Estimates for ideal, clean interfaces

Formula, Theory, Remark, Ideal work of separation [J/m2]
orthorhombic KO(010) grown on orthorhombic Rb₂P₃(001), ML-predicted r²SCAN+rVV10, -, 0.58
Ga(010) on LaScO3(001) (orthorhombic perovskite structure), ML-predicted r²SCAN+rVV10, this method failed a lab check: a work of adhesion's change between two substrates, 1.11
α-W(100) grown on rhombohedral PtTe(0001), ML-predicted r²SCAN+rVV10, -, 2.48
Fm-3m TbN(100) on Fd-3m Ge(111), ML-predicted r²SCAN+rVV10, -, 1.32
hexagonal Nb₂GaC(0001) grown on cubic Rb₂Te(111), ML-predicted r²SCAN+rVV10, this method failed a lab check: work of separation, 1.15
Pbam Ru5Si3(010) on P63/mmc LaSeF(10-12), ML-predicted r²SCAN+rVV10, this method failed a lab check: work of separation, 1.88
monoclinic Pd₇Se₂(001) grown on orthorhombic Cu₂SnTe₃(101), ML-predicted r²SCAN+rVV10, -, 1.57
hexagonal Ni₃N(10-11) grown on tetragonal Y₂BiO₂(101), ML-predicted r²SCAN+rVV10, -, 2.39